Values estimated by a neural network for known or invented materials.

formula  functional  remark  effective work function [eV]
largely disordered Al3Lu on amorphous ZrO2  ML-r2SCAN meta-GGA  a learned potential made the glass; this method failed a lab check  3.62
a-HfO2 covered by Al3Co  ML-r2SCAN meta-GGA  a learned potential made the glass; this method failed a lab check  3.47
a-HfSiO4 covered by crystalline Zr3Tc  ML-r2SCAN meta-GGA  a learned potential made the glass; this method failed a lab check  3.90
crystalline NbZr on amorphous ZrO2  ML-r2SCAN meta-GGA  a learned potential made the glass; this method failed a lab check  3.65
a-ZrO2 covered by W3Re  ML-r2SCAN meta-GGA  a learned potential made the glass; this method failed a lab check  4.08
Mg3Nb on amorphous Al2O3  ML-r2SCAN meta-GGA  a learned potential made the glass; this method failed a lab check  3.40
FeTa on amorphous HfO2  ML-r2SCAN meta-GGA  a learned potential made the glass; this method failed a lab check  3.80
CuZr on amorphous HfO2  ML-r2SCAN meta-GGA  a learned potential made the glass; this method failed a lab check  3.56